Estimates, from a fitted model

Columns: ML-estimated shear modulus [gigapascals]; ML-estimated volume per atom [Å³]; ML-estimated Debye temperature [K]
Li3PrTe2O9, 59 11.4 472
Ca2SiNiSe5, 22.7 23 247
Ti3Si0.3Ge0.7C2, 133 12.2 730
Fe2S3, 37.9 15.9 376
HfO, 132 12.1 419
RbGa(WO4)2, 22.0 17.3 262
Zr3SiN, 101 16.5 435
Pr2BaGa2O7, 72 13.6 446
Ni54Mn23Ga23, 44.1 12.4 313
La2Ni9H, 58 13.7 358
Ge0.95Si0.05O2, 39.0 12.6 424
WO, 117 11.3 392
Cr2IRu, 26.5 18.4 209
Si0.97B0.03O1.984H0.019, 48.3 12.9 614
Fe2Si3, 124 12.1 704
Ti0.97Ga0.03, 46.6 17.4 407